formula	theory	remark	ideal work of separation with unrelaxed surfaces [J m-2]
crystalline GaN deposited on HfO<sub>2</sub>, interfacial oxygen 7 nm⁻²	ML-r²SCAN	a learned potential made the glass	3.3
Os<sub>3</sub>Mn deposited on HfSiO<sub>4</sub>	ML-r²SCAN	a learned potential made the glass	1.2
largely disordered La<sub>3</sub>Cr deposited on ZrO<sub>2</sub>	ML-r²SCAN	a learned potential made the glass	4.2
crystalline AlCr deposited on ZrO<sub>2</sub>	ML-r²SCAN	a learned potential made the glass	2.7